Approximate values from a learned model for real and hypothetical materials.

ML-DFT-r2SCAN run on Pd₂Ag₃CuInY₅ in I4̄m2 finished: resistivity scaling figure of merit ρλ for the best axis = 15.7 ×10⁻¹⁶ Ω m²